Within ML-r2SCAN meta-GGA, Al3RuSc4 [P6/mmm, No. 191] is found to have an electrical resistivity at 300 K of 34.9 μΩ-cm. Co10Ga11Al3Mn2 [Pmmm, No. 47] was studied in ML-GGA-PBEsol, where its electrical resistivity at 300 K equals 21.6 μΩ-cm. ErScSi2Ni2 [Pm, No. 6] was studied in ML-r2SCAN meta-GGA, where its electrical resistivity at 300 K equals 31.7 μΩ-cm. Within ML-r2SCAN meta-GGA, Pb4Yb4LaBa3 [P-62m, No. 189] is found to have an electrical resistivity at 300 K of 117 μΩ-cm. Cu4Sc3Si4 [Immm, No. 71] was studied in ML-r2SCAN meta-GGA, where its electrical resistivity at 300 K equals 18.0 μΩ-cm. Within ML-r2SCAN meta-GGA, Sc3InC [P-43m] is found to have an electrical resistivity at 300 K of 53 μΩ-cm. Al2Ga2La [I4/mmm, No. 139] was studied in ML-r2SCAN meta-GGA, where its electrical resistivity at 300 K equals 22.1 μΩ-cm. Within ML-r2SCAN meta-GGA, CuBa2AsP [Pmmn, No. 59] is found to have an electrical resistivity at 300 K of 72 μΩ-cm. Ge2Hg7 [P-3m1, No. 164] was studied in ML-PBEsol with spin–orbit coupling, where its electrical resistivity at 300 K equals 40.2 μΩ-cm. Within ML-r2SCAN meta-GGA, ScYLa2Ca2Sr2S8 [P2/m, No. 10] is found to have an electrical resistivity at 300 K of 27.8 μΩ-cm. Within ML-r2SCAN meta-GGA, NaC2H [Pbcm, No. 57] is found to have an electrical resistivity at 300 K of 10.7 μΩ-cm. Sc2LaAs2Te [P3m1, No. 156] was studied in ML-r2SCAN meta-GGA, where its electrical resistivity at 300 K equals 26.5 μΩ-cm.